# Surrogate-model predictions for possibly hypothetical materials (not first-principles results)

melt-quenched amorphous Se62Te38 was studied in ML-r2SCAN (remark: a learned potential made the glass), where its static dielectric constant equals 20.
Within ML-r2SCAN, melt-quenched amorphous Hf0.71Ta0.17Al0.06Zr0.06O2.055 (remark: a learned potential made the glass) is found to have a static dielectric constant of 19.
Within ML-r2SCAN, melt-quenched amorphous Ga12In14S67Te7 (remark: a learned potential made the glass) is found to have a static dielectric constant of 13.
melt-quenched amorphous Si0.86Sn0.14O2 was studied in ML-r2SCAN (remark: a learned potential made the glass), where its static dielectric constant equals 4.6.